| crystal | theory | remark | valence-band edge of GaAs₀.₂₅P₀.₇₅ above that of In₀.₂₅Al₀.₂₅Ga₀.₅P [eV] |
|---|---|---|---|
| GaAs₁₋ₓPₓ (x = 0.75)/In₀.₂₅Al₀.₂₅Ga₀.₅P heterojunction, pseudomorphic on Ge(110) | ML-HSE06 with spin–orbit coupling | this method failed a lab check | 0.31 |